Task: estimate the ML-r²SCAN result for monoclinic Na3NbO4 (P2/c, monoclinic).
Answer: mean polar LO phonon energy 64.9 meV

Q: What does ML-r²SCAN give for hexagonal YScGa (P-62m, hexagonal)?
A: The reflectance at a wavelength of 633 nm is 53.4 %.

Q: What does ML-r2SCAN+rVV10 shifted to the HSE06 gap give for hexagonal Y4Hf3S (P63mc, hexagonal)?
A: The ordinary-ray index of refraction at a wavelength of 589 nm is 3.91.

Task: estimate the ML-r²SCAN result for orthorhombic Mg3Ta4Si4 (Immm, orthorhombic).
Answer: ρλ 23.5 ×10⁻¹⁶ Ω m²

Task: estimate the ML-r²SCAN result for Y6SeO12 (R-3).
Answer: optical polarizability 30.0 Å³ per formula unit

Task: estimate the ML-HSE06+SOC result for the MgS0.75Te0.25/In0.5625Al0.4375As interface on GaP0.3125Sb0.6875(001).
Answer: estimated bandgap of MgS0.75Te0.25 3.07 eV

Q: What does ML-r²SCAN give for orthorhombic Cu3Ru4Ga (Pmmm, orthorhombic)?
A: The energy width ΔE of the hyperbolic window is 0.000 eV.

Task: estimate the ML-HSE06+SOC result for the CdS0.4375Se0.5625/ZnTe interface on InP(001).
Answer: estimated bandgap of CdS0.4375Se0.5625 1.61 eV